Surrogate-model predictions

surrogate r²SCAN+rVV10 run on PtGe2(101)/Ag(110) interface finished: work of separation = 1.8 J/m²
surrogate r²SCAN+rVV10 run on tetragonal PbTiO3(100)/CaO(100) interface finished: work of separation = 1.1 J/m²
surrogate r²SCAN+rVV10 run on MgB2(10-10)/MgPd(100) interface finished: work of separation = 3.2 J/m²
surrogate r²SCAN+rVV10 run on VN(100)/TaAs(103) interface finished: work of separation = 1.2 J/m²